At the ML-DFT (r2SCAN) level, Ni3 Sb2 Zn21 (I4/mmm) shows an atomization energy per atom of 1.96 eV per atom. At the ML-r²SCAN+rVV10 shifted to the HSE06 gap level, B2 Ca1 I2 Mg1 O12 Pb2 (P3̄) shows a refractive index n in the crystallographic c direction at λ = 589 nm of 2.07. At the ML-DFT (r2SCAN) level, Mg7 Ru3 (Im3̄m) shows a largest phonon band gap of 13 cm-1. According to ML-r²SCAN and PBEsol, Be4 Po1 Te4 Zn1 (R3m) has a Δn of 0.044.